Estimates for ideal, clean interfaces

| Compound | Functional | Remark | W_sep [J/m²] |
|---|---|---|---|
| η′-Cu6Sn5(001) grown on tetragonal Si3Ge(110) [diamond structure (100)] | ML-estimated r2SCAN+rVV10 | this method failed a lab check: work of separation | 2.17 |
| hexagonal C(0001) grown on rhombohedral YOF(0001) | ML-estimated r2SCAN+rVV10 | this method failed a lab check: work of separation | 0.28 |
| hexagonal Pt2B(0001) grown on tetragonal V3B2(100) | ML-estimated r2SCAN+rVV10 | - | 4.53 |
| P63/mmc Ti2AlC(0001) on Pm-3m PrCd(111) | ML-estimated r2SCAN+rVV10 | - | 2.69 |
| In(101)/V-terminated SrVO3(001) interface | ML-estimated r2SCAN+rVV10 | this method has passed no lab check, and failed one on pairs that react | 0.8 |
| P6/mmm YB2(11-20) on Pnma Sn2S3(001) | ML-estimated r2SCAN+rVV10 | this method failed a lab check: work of separation | 1.83 |
| bcc Na(100) grown on MAX-phase Ti2GaN(0001) | ML-estimated r2SCAN+rVV10 | - | 1.44 |
| AgMg(110)/Pd2Si(10−11) interface | ML-estimated r2SCAN+rVV10 | this method has passed no lab check, and failed one on pairs that react | 2.3 |
| rhombohedral Ni3Se2(01-12) grown on zinc-blende ZnTe(100) | ML-estimated r2SCAN+rVV10 | this method failed a lab check: work of separation | 1.15 |
| Al(001)/AlN(10−10) interface | ML-estimated r2SCAN+rVV10 | this method failed its lab check | 2.15 |
| Cd(0001) on TaC(001) (rock salt structure) | ML-estimated r2SCAN+rVV10 | this method has passed no lab check, and failed one on pairs that react | 1.13 |
| tetragonal WB(001) grown on NaTl-type LiGa(111) | ML-estimated r2SCAN+rVV10 | - | 1.69 |
| trigonal NiTe2(0001) grown on bcc Na(111) | ML-estimated r2SCAN+rVV10 | - | 1.05 |
| Fm-3m Co2MnGe(110) on Fd-3m CoCr2O4(110) | ML-estimated r2SCAN+rVV10 | this method failed a lab check: work of separation | 2.09 |
| tetragonal Hf2Si(101) grown on trigonal ZrS2(0001) | ML-estimated r2SCAN+rVV10 | this method failed a lab check: work of separation | 1.54 |
| hexagonal Ru(10-11) grown on γ′-Cu3Al(001) | ML-estimated r2SCAN+rVV10 | - | 4.43 |